Surrogate-model predictions

[ML-estimated HSE06] α-quartz SiO2 (P3221, #154), Sb–Te defect pair (Sb_Si–Te_O) (remark: shallow levels aren't counted): transition level above valence band (+1/-1) = 4.62 eV